However they are worded, all statements below give machine-learned estimates of the named method's results, not calculations or measurements. Some random noise has been added.

ML-predicted HSE06 puts the defect-defect binding energy for a complex of Pt at an interstitial site and N on the O sublattice at nearest-neighbour separation in HfZrO4 (remark: all defects neutral) at 4.4 eV.
Q: What is the ML-predicted HSE06 binding energy (neutral pair relative to its separate neutral parts, positive if bound) for a complex of Ni at an interstitial site and B at a site normally held by Zn at nearest-neighbour separation in zinc-blende ZnTe? A: about 1.3 eV.
For reference, the ML-predicted HSE06 pair dissociation energy (energy needed to split the neutral pair into isolated neutral defects) for an interstitial Ta atom with Ag at an interstitial site as its nearest neighbour in InGaZnO4 is 0.24 eV.
For Ru at an interstitial site at the interface between Os and Si(001) (remark: an idealized interface), we find the ML-predicted r2SCAN segregation energy (negative when the best interface site is more stable than a site inside the semiconductor) to be -2.79 eV.
What does ML-predicted r2SCAN give for the interfacial segregation energy (energy at the preferred interface site, taking the semiconductor interior as zero) of one Se atom in place of a host Si atom at the Tl (hcp)/Si(001) interface (remark: an idealized interface)? -2.92 eV.
System: a substitutional Al atom at the buried interface of HfSi2-covered Ge(110) (remark: an idealized interface); functional: ML-predicted r2SCAN; interface segregation energy: -0.63 eV.
Evaluating the pair binding energy (neutral charge states, negative if unbound) for Ru on the Ge sublattice and one Zr atom in an interstitial position on neighbouring sites in rutile GeO2 with ML-predicted HSE06 gives about 5.3 eV.
Property: defect-pair binding energy (all species neutral, positive for attraction); system: one Ni atom in an interstitial position captured by an empty N lattice site in wurtzite GaN; ML-predicted HSE06 value: about 3.26 eV.
ML-predicted HSE06 | a single Zn interstitial trapped by the Zn3V cluster in germanium (remark: all defects neutral) | incremental interstitial binding energy | about 2.65 eV
The short answer is that the ML-predicted r2SCAN+rVV10 relaxed work of separation (cost per unit area of detaching the film, with the impurity on the more favourable face) for an overlayer of Al(001) on B-ended AlB2(0001) (aluminium diboride structure) with an amount of N equivalent to 0.27 ML at the buried interface (remark: this method has passed no lab check, and failed one on pairs that react) is 2.08 J/m2.
With ML-predicted r2SCAN, the best-site segregation energy (interface minus semiconductor interior) for a substitutional Mg atom at the amorphous Y2Zr2O7/Si3Ge(001) interface (remark: an idealized interface; a learned potential made the glass) is -1.7 eV.
